amorphous Ge33S42Se25
functional: ML-r²SCAN+D3
remark: a learned potential made the glass
estimated bandgap without tail states: 2.0 eV

amorphous Mg45Al32Si23 oxide
functional: ML-DFT-r2SCAN
remark: a learned potential made the glass
estimated band gap (tail states included): 4.0 eV

a-Si₂₂.₈La₉.₉Y₅.₃O₄₉.₇N₁₂.₄
functional: ML-DFT-r2SCAN
remark: a learned potential made the glass
estimated band gap (tail states included): 3.6 eV

a-Ta₁₈.₆Si₇.₆Y₇O₅₆.₁N₁₀.₇
functional: ML-DFT-HSE06
remark: a learned potential made the glass
estimated band gap (tail states included): 3.9 eV

amorphous gallium-silicon-tellurium-sulfur (18 at.% Ga, 4 at.% Si, 48 at.% Te and 30 at.% S)
functional: ML-DFT-HSE06
remark: a learned potential made the glass
estimated bandgap without tail states: 1.5 eV

amorphous antimony-selenium-sulfur (19 at.% Sb, 7 at.% Se and 74 at.% S)
functional: ML-DFT-HSE06
remark: a learned potential made the glass
estimated bandgap without tail states: 2.1 eV

amorphous aluminum-selenium-sulfur (7 at.% Al, 77 at.% Se and 16 at.% S)
functional: ML-r²SCAN+D3
remark: a learned potential made the glass
estimated bandgap without tail states: 1.6 eV

amorphous germanium-antimony-selenium (27 at.% Ge, 27 at.% Sb and 46 at.% Se)
functional: ML-DFT-HSE06
remark: a learned potential made the glass
estimated bandgap without tail states: 1.6 eV